Rough figures, taken from calculations and perturbed at random.

If approximate r2SCAN is used for interstitial H (Hᵢ) diffusion in orthorhombic NiSi, the resulting upper bound on the 3D migration barrier is about 0.45 eV.
For the Hf-Ca pair (Hf(Zr)–Ca(Zr)) in monoclinic ZrO₂ (remark: the host may rearrange around Ca_Zr–Hf_Zr(0); the host may rearrange around Ca_Zr(0)), we find the approximate HSE06 association energy (isolated defects minus complex) for neutral pair from neutral constituents to be about -0.1 eV.
Estimated CBM of GeO₂ relative to ZnGeAs₂ for tetragonal GeO₂(110) on a tetragonal ZnGeAs₂(101) substrate (approximate r²SCAN+rVV10 with HSE06 band edges): about -1.1 eV.
Here the association energy (isolated defects minus complex) for (C(O)–Sc(Zr)) (q = +1) formed from C(O) (q = +2) + Sc(Zr) (q = -1) for the Sc-C pair (Sc(Zr)–C(O)) in baddeleyite (ZrO₂) is given by approximate r2SCAN as about 1.26 eV.
System: Zr migration by the interstitial mechanism in YOF (R-3m, rhombohedral, charge +2, unpaired electrons: 2) (remark: In r2SCAN the search met a form with two or more host atoms on other elements' sites, 4.4 eV under the path's top; If the spin changes on the way, to 0 unpaired electrons, the barrier in r2SCAN could be as low as 4.44 eV; If the spin changes on the way, to 0 unpaired electrons, the barrier in HSE06 could be as low as 4.43 eV); functional: approximate r2SCAN; upper bound on the 3D migration barrier: about 4.94 eV.
Using approximate r²SCAN+rVV10 with HSE06 band edges, we find that the CBM of C relative to Sc₂Se₃ for cubic C(110) on an orthorhombic Sc₂Se₃(001) substrate is 3.61 eV.
For a vacancy of Si next to interstitial Li in diamond cubic Si (Fd-3m), we find the approximate HSE06 association energy (isolated defects minus complex) for Fermi level at the valence band maximum to be about -0.07 eV.
In the approximate r2SCAN description of migration of the W(Nb)–V(Nb) pair in bcc Nb, the Arrhenius activation energy for diffusion is 3.85 eV.
The table lists the approximate PBE0 association energy (isolated defects minus complex) for (Si(Zr)–Ti(Zr)) (q = +3) formed from Si(Zr) (q = +1) + Ti(Zr) (q = +2) for the Ti-Si pair (Ti(Zr)–Si(Zr)) in monoclinic ZrO₂ (remark: the host may rearrange around Si_Zr–Ti_Zr(+3); the host may rearrange around Ti_Zr(+2)) as 0.5 eV.
As for the H-vacancy pair (Hᵢ–V(O)) in bromellite (BeO), the association energy (isolated defects minus complex) for (V(O)–Hᵢ) (q = -1) formed from V(O) (q = 0) + Hᵢ (q = -1) with approximate PBE0 comes out at 0.73 eV.
The approximate r²SCAN with HSE06 band edges prediction for the Φ_Bn of the interface between PtSn₂ and GaAs(100) (remark: this method failed its lab check) is about 1.34 eV.
[approximate HSE06] The (-1/-4) CTL above the VBM for the vacancy-Mg pair (V(Sc)–Mg(Sc)) in cubic Sc₂O₃ (Ia3̄) (remark: Mg_Sc–v_Sc(-4) may not be converged) is about 2.0 eV.
The ΔE (substituting for Ga in Al₀.₂₅Ga₀.₇₅As atomic layer 2, relative to the main interface site) that approximate r2SCAN assigns to Mn in place of Al or Ga at the interface of Al0.25Ga0.75As on GaAs(001) (1.56×10¹⁴ per cm²) is about -0.07 eV.
The approximate r²SCAN+rVV10 with HSE06 band edges value of the VBM of Rh₂O₃ relative to PbSb₂O₆ for orthorhombic Rh₂O₃(100) on a rosiaite-type PbSb₂O₆(101̄2) substrate is 0.99 eV.
Note on a H interstitial defect in cuprite (Cu₂O): (+1/0) CTL above the VBM with approximate HSE06 is about 0.7 eV.
The approximate HSE06 prediction for the ΔE (substituting for Ga in In₀.₂₅Ga₀.₇₅As atomic layer 2, relative to the main interface site) of Zn in place of Ga or In at the interface of In0.25Ga0.75As on GaAs(001) (1.56×10¹⁴ per cm²) is 0.04 eV.
